A fitted model's guesses for known or invented materials:

## film of a-In0.9Ti0.1O1.55 on InGaAs2
ML-r2SCAN with hybrid band edges results
remark: a learned potential made the glass; this method failed a lab check
conduction band offset (In0.9Ti0.1O1.55 relative to InGaAs2): -0.2 eV

## film of a-Ga2Zn2O5 on SiGe3
ML-r2SCAN with hybrid band edges results
remark: a learned potential made the glass; this method failed a lab check
conduction band offset (Ga2Zn2O5 relative to SiGe3): -0.1 eV

## film of a-Ta0.9Sr0.1O1.71N0.43 on indium arsenide
ML-r2SCAN with hybrid band edges results
remark: a learned potential made the glass; this method failed a lab check
conduction band offset (Ta0.9Sr0.1O1.71N0.43 relative to InAs): 2.3 eV

## film of a-Ta0.7Nd0.3O2.2 on 4H-SiC
ML-r2SCAN with hybrid band edges results
remark: a learned potential made the glass; this method failed a lab check; 4f levels left out
conduction band offset (Ta0.7Nd0.3O2.2 relative to 4H-SiC): 0.4 eV

## amorphous Al0.5Er0.5O0.91N0.39 on 4H-SiC
ML-r2SCAN with hybrid band edges results
remark: a learned potential made the glass; this method failed a lab check; 4f levels left out
conduction band offset (Al0.5Er0.5O0.91N0.39 relative to 4H-SiC): 0.3 eV

## amorphous Sc0.6Nb0.4O1.9 on 4H-SiC
ML-r2SCAN with hybrid band edges results
remark: a learned potential made the glass; this method failed a lab check
conduction band offset (Sc0.6Nb0.4O1.9 relative to 4H-SiC): -0.1 eV

## film of a-Zr0.8Ga0.2O1.8 on gallium nitride
ML-r2SCAN with hybrid band edges results
remark: a learned potential made the glass; this method failed a lab check
conduction band offset (Zr0.8Ga0.2O1.8 relative to GaN): 1.4 eV

## film of a-Ti0.7Zr0.3Te2 on gallium nitride
ML-r2SCAN with hybrid band edges results
remark: a learned potential made the glass; this method failed a lab check
conduction band offset (Ti0.7Zr0.3Te2 relative to GaN): 0.9 eV

## film of a-Y0.9Al0.1O1.5 on 4H-SiC
ML-r2SCAN with hybrid band edges results
remark: a learned potential made the glass; this method failed a lab check
conduction band offset (Y0.9Al0.1O1.5 relative to 4H-SiC): 0.1 eV

## amorphous Si0.7Ho0.3O1.85 on SiGe
ML-r2SCAN with hybrid band edges results
remark: a learned potential made the glass; this method failed a lab check; 4f levels left out
conduction band offset (Si0.7Ho0.3O1.85 relative to SiGe): 3.0 eV

## amorphous TiZrO4 on SiGe
ML-r2SCAN with hybrid band edges results
remark: a learned potential made the glass; this method failed a lab check
conduction band offset (TiZrO4 relative to SiGe): 0.8 eV

## film of a-B0.9Ga0.1O1.5 on gallium nitride
ML-r2SCAN with hybrid band edges results
remark: a learned potential made the glass; this method failed a lab check
conduction band offset (B0.9Ga0.1O1.5 relative to GaN): 4.2 eV

## film of a-La0.7Ga0.3O1.5 on 4H-SiC
ML-r2SCAN with hybrid band edges results
remark: a learned potential made the glass; this method failed a lab check
conduction band offset (La0.7Ga0.3O1.5 relative to 4H-SiC): 0.2 eV

## film of a-La2Zr2O7 on gallium nitride
ML-r2SCAN with hybrid band edges results
remark: a learned potential made the glass; this method failed a lab check
conduction band offset (La2Zr2O7 relative to GaN): 1.7 eV

## film of a-P0.7Y0.3O1.6N0.4 on 4H-SiC
ML-r2SCAN with hybrid band edges results
remark: a learned potential made the glass; this method failed a lab check
conduction band offset (P0.7Y0.3O1.6N0.4 relative to 4H-SiC): 3.1 eV

## film of a-Ho0.6Ti0.4O1.7 on 4H-SiC
ML-r2SCAN with hybrid band edges results
remark: a learned potential made the glass; this method failed a lab check; 4f levels left out
conduction band offset (Ho0.6Ti0.4O1.7 relative to 4H-SiC): -0.1 eV